Surrogate-model predictions

Q: What does surrogate HSE06 give for tellurium replacing an oxygen atom paired with interstitial hydrogen in Hf0.5Zr0.5O2 in hafnia's polar orthorhombic form, with Hf and Zr in alternate (001) planes?
A: The energy released by the reaction Te_O(-2) + H_i(-1) → Te_O–H_i(-3) is 0.57 eV.

Q: What does ML-predicted HSE06 give for a complex of a single Ge atom replacing Y and the Be_Y substitutional defect at nearest-neighbour separation in cubic Y2O3 (space group Ia-3)?
A: The binding energy (positive if they attract) (Be_Y(+1) + Ge_Y(+1) → Be_Y–Ge_Y(+2)) is 0.84 eV.

Q: What does estimated HSE06 give for the first-neighbour pair formed by N on the S sublattice and Al at a site normally held by Mo in 2H-MoS2 (space group P63/mmc)?
A: The binding energy (positive if they attract) (Al_Mo(-1) + N_S(0) → Al_Mo–N_S(-1)) is 0.28 eV.

Q: What does ML-estimated HSE06 give for interstitial Li next to interstitial N in tetragonal SrTiO3 (space group I4/mcm)?
A: The binding energy of the complex formed via Li_i(+1) + N_i(+2) → Li_i–N_i(+3) is 0.01 eV.

Q: What does ML-HSE06 give for the Ge_Ga-P_Ga complex in beta-Ga2O3?
A: The binding energy in the neutral charge state is 0.19 eV.

Q: What does surrogate HSE06 give for Be substituting for Si and an extra K atom between lattice sites on neighbouring sites in 4H-SiC?
A: The energy gain upon Be_Si(-1) + K_i(+1) → Be_Si–K_i(0) is 1.18 eV.

Task: estimate the estimated HSE06 result for Sn in place of one La atom paired with an extra, interstitial Cr atom in hexagonal La2O3.
Answer: binding energy of the pair in charge state +3 0.51 eV

Q: What does estimated HSE give for Se substituting for Ge complexed with vanadium substituting for Ge in zinc-blende SiGe (space group F4̄3m, no. 216) (alloy in an ordered configuration)?
A: The Eb ((Se_Ge-vanadium_Ge) (q = 0) formed from Se_Ge (q = +1) + vanadium_Ge (q = -1), energy released on pairing) is 0.57 eV.

Q: What does ML-predicted HSE06 give for a single N interstitial and a single P atom replacing Ga side by side in wurtzite GaN?
A: The complex binding energy for total charge -1 is 2.53 eV.

Q: What does estimated HSE06 give for an interstitial Li atom as a nearest neighbour of one Sb atom in place of a host Ge atom in alpha-Ge?
A: The pair binding energy for a Fermi level at mid-gap is -0.3 eV.

Q: What does ML-predicted HSE06 give for lithium substituting for aluminum paired with a missing aluminum atom in α-Al2O3?
A: The binding energy of the complex formed via Li_Al(-2) + v_Al(-2) → Li_Al–v_Al(-4) is -0.89 eV.

Task: estimate the surrogate HSE06 result for one La atom in place of a host Sc atom as a nearest neighbour of Ti on the Sc sublattice in cubic Sc2O3.
Answer: association energy for La_Sc(0) + Ti_Sc(+1) → La_Sc–Ti_Sc(+1) 0.21 eV

Q: What does estimated HSE06 give for the La_In-P_In complex in bixbyite In2O3?
A: The binding energy at E_F = mid-gap is 0.49 eV.

Q: What does ML-HSE06 give for Fe on In's site next to N on P's site in cubic InP (space group F-43m)?
A: The charge-conserving binding energy for Fe_In(-1) + N_P(0) → Fe_In–N_P(-1) is 0.15 eV.

Task: estimate the estimated HSE06 result for substitutional Ag on the Sn site as a nearest neighbour of the Y-on-Sn substitution in rutile SnO2 (space group P42/mnm).
Answer: binding energy (Fermi level at the conduction band's bottom) -1.06 eV

Task: estimate the ML-predicted hybrid DFT (HSE06) result for Pd on Si's site next to interstitial vanadium (V, which isn't a vacancy) in diamond cubic Si (space group Fd-3m).
Answer: binding energy (positive if they attract) (Pd_Si(0) + vanadium_i(+2) → Pd_Si–vanadium_i(+2)) 0.86 eV